melt-quenched amorphous In-Te-Sb (27 at.% Te and 26 at.% Sb, balance In)
functional: ML-r²SCAN
remark: a learned potential made the glass
total dielectric constant (electronic + ionic): 31.0

melt-quenched amorphous IGTO (Sn:In:Ga = 57:35:8)
functional: ML-r²SCAN
remark: a learned potential made the glass
total dielectric constant (electronic + ionic): 15.0

melt-quenched amorphous HfSiSnON (18.5 at.% Hf, 11.9 at.% Si, 8.1 at.% Sn, 30.8 at.% O and 30.8 at.% N)
functional: ML-r²SCAN
remark: a learned potential made the glass
total dielectric constant (electronic + ionic): 18.0

melt-quenched amorphous Te-P (6 at.% P, balance Te)
functional: ML-r²SCAN
remark: a learned potential made the glass
total dielectric constant (electronic + ionic): 39.2